Properties predicted by machine learning for known or invented materials (not simulated directly).

With ML-HSE06, we obtain for orthorhombic LaGa(SeO₃)₃ (#19) a predicted energy band gap of 5.6 eV. Calculations on amorphous In37Se63 with ML-r2SCAN (remark: a learned potential made the glass) yield an ε(0) of 18. Calculations on the (201) surface of AuCuZnGeTe4 (P21/m) with ML-r2SCAN yield a surface energy of 0.2 J/m2. With ML-r2SCAN+U, we obtain for rhombohedral LaMo₃(BO₃)₄ (#155) a bulk modulus B_0 of 160 GPa. Calculations on tetragonal CrAuAl₂ (#123) with ML-r2SCAN yield a bulk modulus B_0 of 121 GPa. Calculations on amorphous Ge47Ga43Sn10 oxide with ML-r2SCAN+rVV10 (remark: a learned potential made the glass) yield an elastic modulus of 84 GPa. Calculations on Ta₂O₅-SrO-La₂O₃ glass (molar ratio 62.2:31.9:5.9) with ML-r2SCAN with HSE06's shift (remark: a learned potential made the glass; this method failed a lab check) yield a predicted optical band gap E_g from the Tauc plot of 4.8 eV. With ML-PBEsol, we obtain for tetragonal Ca₅Si₃ (1 1 2) (#140) a surface energy of 0.8 J/m2. With ML-HSE06 + spin-orbit coupling, we obtain for the junction between In₀.₂₅Ga₀.₇₅As₀.₁₂₅Sb₀.₈₇₅ and Mg₀.₃₁₂₅Cd₀.₆₈₇₅Se (substrate: InP(001)) (remark: this method failed a lab check) a band offset CBM(second layer) − CBM(first layer) of -0.4 eV. Calculations on Ga on Zn's site in Zn3Mo2O9 (P21/m) with ML-HSE06 (remark: further charges may be stable) yield a donor level (0/+) above E_v of 3.4 eV. With ML-r2SCAN+rVV10, we obtain for Sb(0001) on a Mg₃NF₃(100) substrate (remark: this method failed a lab check) an ideal work of separation of 0.4 J/m2. Calculations on rhombohedral Sc₄Si₄Ru₃Rh (#146) with ML-r2SCAN yield a shear modulus G of 68 GPa. Calculations on MoB(112) covered by Pb(111) with ML-r2SCAN+rVV10 (remark: this method failed a lab check) yield an ideal work of separation of 1.7 J/m2. With ML-r2SCAN, we obtain for orthorhombic BaIrSb₂ (1 1 2) (#63) a surface energy of 0.6 J/m2. With ML-r2SCAN+U and HSE06, we obtain for UTi2Fe3O11 (P21/c) an ε(0) of 33. With ML-r2SCAN+rVV10, we obtain for a bilayer of GaGeSe (remark: this method failed a lab check) a W_sep of 0.25 J/m2. With ML-RPBE, we obtain for orthorhombic CoRu₅Ir₆ (1 2 1) (#71) a H adsorption energy (RPBE) of -0.4 eV. Calculations on R-3m RbNdSe2(10-14) on P-3m1 CaMg2N2(0001) with ML-r2SCAN+rVV10 with HSE06 band edges (remark: 4f levels left out) yield a band offset VBM(film) − VBM(substrate) of -0.8 eV. With ML-r2SCAN with HSE06 band edges, we obtain for Ti₅Ge₃ in contact with β-Ga₂O₃(100) (remark: this method failed a lab check) an n-type Schottky barrier height of 0.2 eV. With ML-HSE06 + spin-orbit coupling, we obtain for the junction between Ga₀.₃₁₂₅Al₀.₆₈₇₅P and Al₀.₃₇₅Ga₀.₆₂₅As₀.₄₃₇₅P₀.₅₆₂₅ (substrate: In₀.₉₃₇₅Ga₀.₀₆₂₅As(110)) (remark: this method failed a lab check) a band offset VBM(first layer) − VBM(second layer) of -0.3 eV. With ML-r2SCAN+rVV10, we obtain for In₀.₆₁Lu₀.₃₉O₀.₆N₀.₆ glass (remark: a learned potential made the glass) an energy of formation of -1.6 eV/atom. With ML-r2SCAN+rVV10, we obtain for monoclinic C₅H₁₀BrN₃O (#12) a conduction-band effective mass of 5 m0. With ML-r2SCAN, we obtain for cubic Cs₂NiCuH₆ (#225) a bulk modulus B_0 of 32 GPa. With ML-r2SCAN+rVV10 with HSE06 band edges, we obtain for Ca(111) on LaInO3(010) (orthorhombic perovskite structure) an n-type Schottky barrier height of 1.0 eV. With ML-r2SCAN+U and HSE06, we obtain for monoclinic Sr₂Mn₂SnO₈ (#12) an optical permittivity ε_opt of 4.2. Calculations on Pb4MgSe5 (R-3m) with ML-r2SCAN+rVV10 yield a conduction-band effective mass of 0.21 m0. With ML-HSE06, we obtain for interstitial H in BAs (F-43m) (remark: further charges may be stable) a donor level (0/+) above E_v of 0.7 eV. With ML-GW (G₀W₀@r2SCAN), we obtain for rhombohedral Mg₁₃SnS₇Se₇ (#146) a predicted energy band gap of 3.2 eV. With ML-r2SCAN+rVV10, we obtain for tetragonal LiZn₂InSe₄ (#121) (temperature: 300) a Tr(κ_L)/3 of the isotopically pure material at room temperature (BTE, r2SCAN functional) of 9 W/(m K). With ML-r2SCAN, we obtain for rhombohedral Sr₂₄SnNb₁₅O₆₄ (112̄0) (#160) a vacuum work function of 4.7 eV. Calculations on Si₀.₇₈Ca₀.₁₂Y₀.₁O₁.₂₉N₀.₃₆ glass with ML-r2SCAN with HSE06's shift (remark: a learned potential made the glass; this method failed a lab check) yield a predicted optical band gap E_g from the Tauc plot of 5.5 eV. With ML-r2SCAN+rVV10, we obtain for In₂O₃-Al₂O₃-SiO₂-SnO₂ glass (molar ratio 35:27.6:26:11.4) (remark: a learned potential made the glass) an elastic modulus of 111 GPa.